Learned estimates of DFT results for materials that may not exist

ML-r2SCAN with HSE06 band edges run on In7GeCAs7S32 in P1, S on Ge's site (remark: further charges may be stable) finished: transition level above valence band (+1/0) = 0.8 eV
ML-r2SCAN with HSE06 band edges run on monoclinic Al₁₄O₃₂Sr₁₁ in C2, monoclinic, aluminum vacancy (remark: further charges may be stable) finished: transition level above valence band (+1/0) = 1.0 eV
ML-HSE06 run on rhombohedral CGaGeN in R3m, rhombohedral, carbon-on-gallium antisite (remark: further charges may be stable) finished: transition level above valence band (+1/0) = 2.4 eV
ML-r2SCAN+rVV10 with HSE06 band edges run on rhombohedral CsS₂Tm in R3̄m, rhombohedral, tellurium substituting for sulfur (remark: further charges may be stable; 4f levels left out) finished: transition level above valence band (+1/0) = 0.4 eV
ML-HSE06 run on trigonal MgSSeZn in P3m1, trigonal, indium substituting for magnesium (remark: further charges may be stable) finished: transition level above valence band (+1/0) = 2.8 eV
ML-HSE06 run on monoclinic PbS₄Zn₂ in P2₁/m, monoclinic, chlorine substituting for sulfur (remark: further charges may be stable) finished: transition level above valence band (+1/0) = 1.2 eV
ML-r2SCAN with HSE06 band edges run on monoclinic indium antimonate (InSbO₄) in P2₁/c, monoclinic, boron substituting for oxygen (remark: further charges may be stable) finished: transition level above valence band (+1/0) = 2.5 eV
ML-r2SCAN+rVV10 with HSE06 band edges run on monoclinic In₃Sc₂Se₆Y in C2/m, monoclinic, chlorine substituting for selenium (remark: further charges may be stable) finished: transition level above valence band (+1/0) = 0.6 eV